Estimated by a model fitted to DFT

Calculations on KO(110) covered by MgAg(100) with estimated r²SCAN+rVV10 (remark: this method failed a lab check: work of separation) yield a work of separation of 0.76 J/m².
Calculations on TiAl(101) covered by Pt₃Te₄(0001) with estimated r²SCAN+rVV10 yield a work of separation of 1.5 J/m².
With estimated r²SCAN+rVV10, we obtain for Sb(0001) covered by K(110) a work of separation of 0.66 J/m².
Calculations on WN(0001) covered by BaAg₂(121) with estimated r²SCAN+rVV10 yield a work of separation of 2.79 J/m².